Predictions of a model fitted to DFT (not first-principles results):

We ran ML-r2SCAN on amorphous Ge47In35Se18 oxide (remark: a learned potential made the glass) and found that its total dielectric constant (electronic + ionic) is 10.2.

When silicon aluminum oxynitride glass (Al/(Si+Al) = 0.38, N/(N+O) = 0.14) is calculated with ML-r2SCAN (remark: a learned potential made the glass), the total dielectric constant (electronic + ionic) is 5.91.

We ran ML-r2SCAN on Sr0.43Ti0.3Si0.27O1.57 glass (remark: a learned potential made the glass) and found that its total dielectric constant (electronic + ionic) is 12.5.

When amorphous Si60La19B14Ta7 oxide is calculated with ML-r2SCAN (remark: a learned potential made the glass), the total dielectric constant (electronic + ionic) is 7.6.

We ran ML-r2SCAN on Ge0.86Si0.14O2 glass (remark: a learned potential made the glass) and found that its total dielectric constant (electronic + ionic) is 5.30.

When amorphous Ti57Si43 oxide is calculated with ML-r2SCAN (remark: a learned potential made the glass), the total dielectric constant (electronic + ionic) is 11.2.

We ran ML-r2SCAN on Hf0.43La0.23Zr0.19Ti0.15O1.89 glass (remark: a learned potential made the glass) and found that its total dielectric constant (electronic + ionic) is 22.3.

We ran ML-r2SCAN on amorphous Si48Te31Sb21 (remark: a learned potential made the glass) and found that its total dielectric constant (electronic + ionic) is 17.8.

When Ag0.55N0.15H0.3 glass (2.321 g/cc) is calculated with ML-r2SCAN (remark: a learned potential made the glass), the total dielectric constant (electronic + ionic) is 17.1.

When amorphous Al53La38Hf9 oxide is calculated with ML-r2SCAN (remark: a learned potential made the glass), the total dielectric constant (electronic + ionic) is 16.0.

When amorphous Zn84P16 oxide is calculated with ML-r2SCAN (remark: a learned potential made the glass), the total dielectric constant (electronic + ionic) is 10.9.

When Ti0.53Ge0.39Al0.08O1.96 glass is calculated with ML-r2SCAN (remark: a learned potential made the glass), the total dielectric constant (electronic + ionic) is 14.4.

We ran ML-r2SCAN on amorphous N73Ge27 oxynitride with 9% N (remark: a learned potential made the glass) and found that its total dielectric constant (electronic + ionic) is 6.59.

We ran ML-r2SCAN on Si0.57Te0.28Hf0.15O2 glass (remark: a learned potential made the glass) and found that its total dielectric constant (electronic + ionic) is 8.1.

We ran ML-r2SCAN on Ge0.36Te0.46S0.18 glass (remark: a learned potential made the glass) and found that its total dielectric constant (electronic + ionic) is 20.4.

When aluminum magnesium tantalum oxynitride glass (Mg/(Al+Mg+Ta) = 0.19, Ta/(Al+Mg+Ta) = 0.12, N/(N+O) = 0.09) is calculated with ML-r2SCAN (remark: a learned potential made the glass), the total dielectric constant (electronic + ionic) is 10.3.